Estimated by a model fitted to DFT

compound & theory & remark & work of separation [J/m²] \\
\hline
Fm-3m Pd(100) on Pm-3n V3Si(110) & ML-estimated r2SCAN+rVV10 & - & 5.06 \\
MgO(100) covered by Cu2ZnGeTe4(001) & ML-estimated r2SCAN+rVV10 & - & 0.61 \\
MgAg(111) covered by Pt3Si(110) & ML-estimated r2SCAN+rVV10 & - & 2.96 \\
Pm-3m FeCo(110) on P6222 NbGe2(10-10) & ML-estimated r2SCAN+rVV10 & - & 3.43 \\
TiTc(111) covered by bcc W(100) & ML-estimated r2SCAN+rVV10 & - & 6.35 \\
AlP(110) covered by Ti3AlC(100) & ML-estimated r2SCAN+rVV10 & this method failed a lab check: work of separation & 1.88 \\
Pm-3m TiIr3(100) on Pnma TiB(001) & ML-estimated r2SCAN+rVV10 & - & 5.62 \\
Cu3Al(100) covered by TaNi3(100) & ML-estimated r2SCAN+rVV10 & - & 4.47 \\
I4/mcm Ir3Si(110) on Pbam Y4C5(100) & ML-estimated r2SCAN+rVV10 & - & 3.34 \\
Cu(001) deposited on Sr-terminated SrSnO3(010) & ML-estimated r2SCAN+rVV10 & this method failed a lab check: a work of adhesion's change between two substrates & 1.08 \\
YB4(100) covered by HfRu(111) & ML-estimated r2SCAN+rVV10 & - & 3.54 \\
NbP(001) covered by LiTl(111) & ML-estimated r2SCAN+rVV10 & - & 2.41 \\